| compound | space group | theory | effective mass of a hole (m*h) [m0] |
|---|---|---|---|
| SrGa2Se4 (strontium selenogallate) | P1, no. 1 | ML-r2SCAN+rVV10 | 0.98 |